Estimates for ideal, clean interfaces

Crystal & Method & Remark & Work of separation [J/m²] \\
\hline
MgAl$_{2}$O$_{4}$(110) (Fd-3m)/CaSnO$_{3}$(001) (Pnma) & ML-r2SCAN+rVV10 & - & 2.68 \\
film of Sr(111) on PdSi(011) & ML-r2SCAN+rVV10 & this method has passed no lab check, and failed one on pairs that react & 2.32 \\
P63/mcm Nb5N6(0001) on Fm-3m MgS(100) & ML-r2SCAN+rVV10 & this method failed a lab check: work of separation & 1.31 \\
CoSi$_{2}$(111) (Fm-3m)/BaF$_{2}$(111) (Fm-3m) & ML-r2SCAN+rVV10 & this method failed a lab check: work of separation & 0.66 \\